Surrogate-model predictions

Formula, Method, Separation work [J/m^2]
NaLuS₂(10-14) (R-3m)/CaSnO₃(001) (Pnma) interface, ML-predicted r2SCAN+rVV10, 0.91
Fm-3m NbN(100) on Pnnm Ti2Se(100), ML-predicted r2SCAN+rVV10, 2.55